Estimated by a model fitted to DFT

A tantalum–chromium defect pair (Ta$_\text{Ti}$–Cr$_\text{i}$) in anatase O$_2$Ti [I4$_1$/amd, no. 141] was studied in surrogate HSE06 (remark: shallow levels aren't counted), where its transition level (7+/5+) above E$_v$ equals 1.02 eV.